Machine-learning estimates for real and hypothetical materials (not first-principles results)

Task: estimate the ML-DD-RSH-CAM result for the O vacancy in GeLi₂OS₂ in Cmc2₁ (remark: further charges may be stable).
Answer: (0/-) charge transition level above the VBM 4.39 eV

Task: estimate the ML-r2SCAN with HSE06 band edges result for Pd on Ge's site in CdGeP2 in I-42d (remark: further charges may be stable).
Answer: (0/-) charge transition level above the VBM 0.82 eV

Task: estimate the ML-r2SCAN with HSE06 band edges result for a substitutional Si impurity at the As site in As₄Ce₃Cu₃ in I-43d (remark: further charges may be stable).
Answer: (0/-) charge transition level above the VBM 0.16 eV

Q: What does ML-HSE give for P on S's site in RbPt2S3 in R-3m (remark: further charges may be stable)?
A: The (0/-) charge transition level above the VBM is 1.27 eV.

Task: estimate the ML-HSE result for Zn on the P site in P₃TaZn₂ in Cmc2₁ (remark: further charges may be stable).
Answer: (0/-) charge transition level above the VBM 1.14 eV

Q: What does ML-DD-RSH-CAM give for Te on Be's site in Cd3BeTe4 in P-43m (remark: further charges may be stable)?
A: The (0/-) charge transition level above the VBM is 1.58 eV.

Q: What does ML-r2SCAN with HSE06 band edges give for a substitutional Sr impurity at the Rb site in BrC₂N₂NiRb in I4/mmm (remark: further charges may be stable)?
A: The (0/-) charge transition level above the VBM is 3.40 eV.

Q: What does ML-r2SCAN with HSE06 band edges give for the O vacancy in Al₁₂O₂₄RaSe₂Sr₇ in R3m (remark: further charges may be stable)?
A: The (0/-) charge transition level above the VBM is 4.27 eV.

Task: estimate the ML-HSE result for Zn vacancy in CdZnTe2 in Pmn21 (remark: further charges may be stable).
Answer: (0/-) charge transition level above the VBM 0.26 eV

Q: What does ML-HSE give for N on S's site in AgPS in Pnma (remark: further charges may be stable)?
A: The (0/-) charge transition level above the VBM is 0.15 eV.

Task: estimate the ML-DD-RSH-CAM result for O on P's site in Ca3(BO3)P in P63/mmc (remark: further charges may be stable).
Answer: (0/-) charge transition level above the VBM 3.07 eV

Q: What does ML-r2SCAN with HSE06 band edges give for the F vacancy in yttrium trifluoride in P-3c1 (remark: further charges may be stable)?
A: The (0/-) charge transition level above the VBM is 8.12 eV.